Calculated results with some random noise added

At the approximate HSE06 level, the Ta_Hf-Y_Hf pair in HfO2 in Pca21 shows a binding energy (Fermi level at mid-gap) of 0.25 eV. According to approximate HSE06, interstitial C next to interstitial N in 4H-SiC (remark: N_i can rearrange into a lower defect) has a binding energy (positive if they attract) (C_i(+1) + N_i(0) → C_i–N_i(+1)) of 4.55 eV. At the approximate HSE06 level, a nearest-neighbor pair of F on the O site and a F_O substitution in alpha-quartz SiO2 (remark: the host may rearrange around F_O(0)) shows a E_B (neutral) of 3.69 eV. According to approximate HSE06, As on Si's site next to Sb on Si's site in diamond cubic Si has a neutral complex dissociation energy of 0.24 eV. According to approximate HSE06, Hf on Si's site next to Hf on Si's site in beta-Si3N4 has an energy gain upon Hf_Si(-1) + Hf_Si(0) → Hf_Si–Hf_Si(-1) of 0.53 eV. According to approximate HSE06, the Ge_Ga-Mg_Ga complex in wurtzite GaN in P63mc has a binding energy, neutral complex from neutral partners of 3.39 eV. At the approximate HSE06 level, a complex of Y substituting for Al and Zn replacing an Al atom in wurtzite AlN shows an association energy for Y_Al(0) + Zn_Al(0) → Y_Al–Zn_Al(0) of 0.29 eV. According to approximate HSE06, the 1NN complex of the Li-on-Be substitution with one F atom in place of a host O atom in bromellite (BeO) has an association energy for F_O(+1) + Li_Be(-1) → F_O–Li_Be(0) of 1.51 eV.